Crystal & Symmetry & Case & Functional & C$_{V}$/V [MJ/(m³ K)] \\
\hline
Mo$_{2}$MgYBaSeO$_{11}$ & P$\bar{1}$ & temperature: 300 K & ML-DFT-r2SCAN & 2.14 \\
Ba2CaO3 & Fddd & at 300 K & ML-DFT-r2SCAN & 2.04 \\
NaZnSO$_{4}$F & C2/c & temperature: 300 K & ML-DFT-r2SCAN & 2.53 \\
Nb$_{2}$Ca$_{3}$O$_{8}$ & Cmce & temperature: 300 K & ML-DFT-r2SCAN & 2.11 \\